orthorhombic Sn3As4O13 (space group Pcca, orthorhombic); ML-r²SCAN+rVV10 shifted to the HSE06 gap; index of refraction at 589 nm: 2.0
Na2K2OBr2 (space group I4/mmm); ML-r²SCAN+rVV10; c-axis electron effective mass: 0.4 m_e
orthorhombic ScNbB4 (space group Immm, orthorhombic); ML-r²SCAN; −Re(ε)/Im(ε) at a wavelength of 633 nm: 0.1
tetragonal MgHg2ZnTe4 (space group I-42m, tetragonal), at 300 K; ML-r²SCAN+rVV10; coherences' conductivity κC as a percentage of total lattice thermal conductivity: 9
monoclinic Fe2Te3 (iron(III) telluride) (space group C2/c, monoclinic); ML-r²SCAN; density: 6.5 g/cc
monoclinic Cs2In2SiSe6 (space group Cc, monoclinic); ML-HSE06; estimated direct band gap: 2.8 eV
HoN (space group Fm-3m); ML-r²SCAN; highest polar LO phonon frequency: 519 1/cm
hexagonal Ho8Cu4Au4C3N (space group P6_3/mmc, hexagonal); ML-r²SCAN; product of electrical resistivity ρ and carrier mean free path λ: 31 ×10⁻¹⁶ Ω m²
Hf6PdSb2 (space group Cm); ML-r²SCAN; second-order elastic constant C13: 84 GPa
rhombohedral Y8As3CuS4 (space group R-3m, rhombohedral); ML-r²SCAN; solar-weighted absorptance of an optically thick sample: 57 %
monoclinic NaCeP2S6 (space group P2_1/c, monoclinic); ML-r²SCAN+rVV10; hole density-of-states effective mass: 16 m_e
hexagonal Ca6ZrCd2SiO12 (space group P6_3/mmc, hexagonal); ML-r²SCAN; vibrational free energy at 298 K: 31 meV atom⁻¹